Within ML-r2SCAN+rVV10 with HSE06 band edges, a film of SrS(100) on LaSF(001) is found to have a valence band discontinuity ΔEv (positive if higher in the film) of 0.7 eV.

Within ML-r2SCAN+rVV10 with HSE06 band edges, a film of InGa3N4(010) [wurtzite (11-20)] on cubic CdSe(100) is found to have a valence band discontinuity ΔEv (positive if higher in the film) of -0.1 eV.

a film of Ar(110) on SrTe(100) was studied in ML-r2SCAN+rVV10 with HSE06 band edges, where its valence band discontinuity ΔEv (positive if higher in the film) equals -6.6 eV.

Within ML-r2SCAN+rVV10 with HSE06 band edges, Pm-3m CsCl(110) on F-43m BeS(100), fit 3 is found to have a valence band discontinuity ΔEv (positive if higher in the film) of -1.9 eV.

Within ML-r2SCAN+rVV10 with HSE06 band edges, a film of Ge3N4(10-10) on Sr2TiO4(001) is found to have a valence band discontinuity ΔEv (positive if higher in the film) of 0.9 eV.

a film of HoNiSb(110) on MgF2(100) was studied in ML-r2SCAN+rVV10 with HSE06 band edges (remark: 4f levels left out), where its valence band discontinuity ΔEv (positive if higher in the film) equals 7.0 eV.

Within ML-r2SCAN+rVV10 with HSE06 band edges, a film of KF(100) on Ca2GeO4(010) is found to have a valence band discontinuity ΔEv (positive if higher in the film) of -2.1 eV.

Within ML-r2SCAN+rVV10 with HSE06 band edges, a film of trigonal SiO2(10-10) on CaP(10-10) is found to have a valence band discontinuity ΔEv (positive if higher in the film) of -4.6 eV.

a film of YCuS2(100) on Cs2HgO2(001), fit 2 was studied in ML-r2SCAN+rVV10 with HSE06 band edges, where its valence band discontinuity ΔEv (positive if higher in the film) equals -1.7 eV.

a film of CsH(100) on K2PdCl4(001) was studied in ML-r2SCAN+rVV10 with HSE06 band edges, where its valence band discontinuity ΔEv (positive if higher in the film) equals 2.0 eV.

a film of FeP2(001) on GeAsSe(001) was studied in ML-r2SCAN+rVV10 with HSE06 band edges, where its valence band discontinuity ΔEv (positive if higher in the film) equals 0.5 eV.

a film of La2O2Se(01-11) on La2O2S(0001) was studied in ML-r2SCAN+rVV10 with HSE06 band edges, where its valence band discontinuity ΔEv (positive if higher in the film) equals 0.8 eV.

Within ML-r2SCAN+rVV10 with HSE06 band edges, a film of NaCl(100) on ZrOS(100), fit 2 is found to have a valence band discontinuity ΔEv (positive if higher in the film) of -2.4 eV.

Within ML-r2SCAN+rVV10 with HSE06 band edges, a film of ScTaO4(010) on AlP(110) is found to have a valence band discontinuity ΔEv (positive if higher in the film) of -3.1 eV.

Within ML-r2SCAN+rVV10 with HSE06 band edges, a film of GeAsSe(001) on LiC(011) is found to have a valence band discontinuity ΔEv (positive if higher in the film) of 0.3 eV.

a film of Bi2In4S9(001) on RbLaSe2(10-14) was studied in ML-r2SCAN+rVV10 with HSE06 band edges, where its valence band discontinuity ΔEv (positive if higher in the film) equals -0.2 eV.

a film of Ga2AsP(001) [zincblende (100)] on Ag2SO4(011) was studied in ML-r2SCAN+rVV10 with HSE06 band edges, where its valence band discontinuity ΔEv (positive if higher in the film) equals 2.0 eV.

R-3m RbPrSe2(10-14) on Pm-3m BaSnO3(100) was studied in ML-r2SCAN+rVV10 with HSE06 band edges (remark: 4f levels left out), where its valence band discontinuity ΔEv (positive if higher in the film) equals 2.2 eV.

Within ML-r2SCAN+rVV10 with HSE06 band edges, a film of cubic CuI(110) on V2MoO8(010) is found to have a valence band discontinuity ΔEv (positive if higher in the film) of 1.4 eV.

Within ML-r2SCAN+rVV10 with HSE06 band edges, I-42d AgAlS2(101) on Fm-3m BaTe(100) is found to have a valence band discontinuity ΔEv (positive if higher in the film) of -0.8 eV.

a film of ZnGeAs2(110) on YF3(111) was studied in ML-r2SCAN+rVV10 with HSE06 band edges, where its valence band discontinuity ΔEv (positive if higher in the film) equals 6.1 eV.

Within ML-r2SCAN+rVV10 with HSE06 band edges, a film of cubic CuI(100) on BiAlO3(11-20) is found to have a valence band discontinuity ΔEv (positive if higher in the film) of 2.5 eV.

Within ML-r2SCAN+rVV10 with HSE06 band edges, a film of YScO3(100) on CuGaS2(101) is found to have a valence band discontinuity ΔEv (positive if higher in the film) of -2.4 eV.

a film of SrMoO4(001) on P(010) was studied in ML-r2SCAN+rVV10 with HSE06 band edges, where its valence band discontinuity ΔEv (positive if higher in the film) equals -3.7 eV.